Learned estimates of DFT results for known or invented materials (not first-principles results):

At the ML-r²SCAN level, the a-SiO2/a-HfO2 interface with Sr–Dy oxide interlayer (cation ratio 75:25) (remark: a learned potential made the glass; this method failed a lab check; the HfO2 is largely crystalline) shows a Vth shift of -1.004 V.

At the ML-r²SCAN level, amorphous SiO2/HfO2 with an oxide layer of 75% C and 25% Nb (remark: a learned potential made the glass; this method failed a lab check; the HfO2 is largely crystalline) shows a Vth shift of -0.431 V.